Estimates for ideal, clean interfaces

* cubic AuZn(100)/L12 CuAu<sub>3</sub>(110) stack: surrogate r2SCAN+rVV10 work per unit area to separate the interface into two free surfaces 2.65 J/m²